Machine-learning estimates, not calculations

Crystal	Method	Remark	Work of separation W_sep [J/m²]
Ag(100) grown on MgGeP2(101)	surrogate r2SCAN+rVV10	this method failed a lab check: work of separation	1.3
Sb2Te(0001) grown on LiZn(111)	surrogate r2SCAN+rVV10	-	1
Al(110) grown on Ir(111)	surrogate r2SCAN+rVV10	-	4.6
Ho(0001) grown on CoSn(20-21)	surrogate r2SCAN+rVV10	-	3.1
Mg(10-11) grown on YH2(111)	surrogate r2SCAN+rVV10	-	1.2
Au(111) grown on BaSe3(001)	surrogate r2SCAN+rVV10	this method failed a lab check: work of separation	0.8
HfGe2(010) grown on SrTa2O6(100)	surrogate r2SCAN+rVV10	this method failed a lab check: work of separation	1.4
SrMg(100) grown on ZrCoBi(110)	surrogate r2SCAN+rVV10	this method failed a lab check: work of separation	2
CuGaO2(01-12) grown on SrBiO3(010)	surrogate r2SCAN+rVV10	-	1.5
SmRh(110) grown on YCu5(10-10)	surrogate r2SCAN+rVV10	-	2.9
hexagonal Co(10-10) grown on Co2MnGe(100)	surrogate r2SCAN+rVV10	-	4.7
P6/mmm TiB2(10-11) on Cmcm Pd3S(001)	surrogate r2SCAN+rVV10	-	3.4
KNbO3(100) grown on K2HgO2(001)	surrogate r2SCAN+rVV10	-	0.4
Os(10-10) grown on BaCu2Se2(100)	surrogate r2SCAN+rVV10	this method failed a lab check: work of separation	2.7
Zr2Si(001) grown on ScAlN2(010) [wurtzite (10-10)]	surrogate r2SCAN+rVV10	this method failed a lab check: work of separation	2.2
Cmcm TaB(010) on P-62m SrP(10-10)	surrogate r2SCAN+rVV10	this method failed a lab check: work of separation	2.5